# ML estimates for materials that may not exist (not calculations)

* a-Co$_{59}$Fe$_{9}$B$_{32}$: ML-DFT (r2SCAN) (remark: a learned potential made the glass; the modulus is about 15% above a fully relaxed glass's) Young's modulus E 209 GPa
* amorphous Si81P15Ir4 oxide: ML-r2SCAN+rVV10 (remark: a learned potential made the glass) Young's modulus E 64 GPa
* a-W$_{61}$Ni$_{39}$: ML-DFT (r2SCAN) (remark: a learned potential made the glass; the modulus is about 15% above a fully relaxed glass's) Young's modulus E 197 GPa
* melt-quenched amorphous Hf$_{0.94}$La$_{0.06}$O$_{0.965}$N$_{0.67}$: ML-r2SCAN+rVV10 (remark: a learned potential made the glass) Young's modulus E 157 GPa
* a-W$_{50}$Co$_{38}$Mo$_{2}$Si$_{10}$: ML-DFT (r2SCAN) (remark: a learned potential made the glass; the modulus is about 15% above a fully relaxed glass's) Young's modulus E 212 GPa
* amorphous Sb59In12Te29: ML-r2SCAN+rVV10 (remark: a learned potential made the glass) Young's modulus E 30 GPa
* melt-quenched amorphous (GeO$_{2}$)$_{0.4}$(SiO$_{2}$)$_{0.39}$(HfO$_{2}$)$_{0.21}$: ML-r2SCAN+rVV10 (remark: a learned potential made the glass) Young's modulus E 63 GPa
* melt-quenched amorphous 39.6Ga$_{2}$O$_{3}$·48.9SnO$_{2}$·4.3Al$_{2}$O$_{3}$·7.2ZnO: ML-r2SCAN+rVV10 (remark: a learned potential made the glass) Young's modulus E 128 GPa
* melt-quenched amorphous 70.6ZnO·17.6Ga$_{2}$O$_{3}$·11.8SnO$_{2}$: ML-r2SCAN+rVV10 (remark: a learned potential made the glass) Young's modulus E 102 GPa
* melt-quenched amorphous La$_{0.6}$Zr$_{0.4}$O$_{1.344}$N$_{0.237}$: ML-r2SCAN+rVV10 (remark: a learned potential made the glass) Young's modulus E 94 GPa
* melt-quenched amorphous 31.6Ga$_{2}$O$_{3}$·36.8SiO$_{2}$·31.6WO$_{3}$: ML-r2SCAN+rVV10 (remark: a learned potential made the glass) Young's modulus E 52 GPa
* melt-quenched amorphous 56.8Al$_{2}$O$_{3}$·30.5SiO$_{2}$·12.7Y$_{2}$O$_{3}$: ML-r2SCAN+rVV10 (remark: a learned potential made the glass) Young's modulus E 124 GPa
* melt-quenched amorphous 42ZrO$_{2}$·31MgO·18TiO$_{2}$·9HfO$_{2}$: ML-r2SCAN+rVV10 (remark: a learned potential made the glass) Young's modulus E 134 GPa
* melt-quenched amorphous 40.8Ta$_{2}$O$_{5}$·47.9MgO·11.3HfO$_{2}$: ML-r2SCAN+rVV10 (remark: a learned potential made the glass) Young's modulus E 108 GPa
* melt-quenched amorphous 64.1SiO$_{2}$·18.5TiO$_{2}$·8.7Al$_{2}$O$_{3}$·8.7ZrO$_{2}$: ML-r2SCAN+rVV10 (remark: a learned potential made the glass) Young's modulus E 74 GPa
* amorphous Al55Zr34Nb11 oxynitride with 15% N: ML-r2SCAN+rVV10 (remark: a learned potential made the glass) Young's modulus E 148 GPa